A fitted model's guesses for possibly hypothetical materials (not calculations):

With ML-DFT (r2SCAN), we obtain for the neutral V_C defect in Sc₂Hf₂C₃ (C2/m) (C-rich) an energy of formation of 2.31 eV.
With ML-DFT (r2SCAN), we obtain for the neutral V_Zr defect in Zr₃Ti₂Ga₃ (P6₃/mcm) (Zr-rich) an energy of formation of 3.56 eV.
Calculations on the neutral V_Ti defect in Ti₃Ru₄Ga (Pmmm) (Ti-rich) with ML-DFT (r2SCAN) yield an energy of formation of 4.40 eV.
Calculations on a neutral Y vacancy in Y5RhSe4 (I4/mmm) (Y-rich) with ML-r2SCAN+rVV10 yield an energy of formation of 1.23 eV.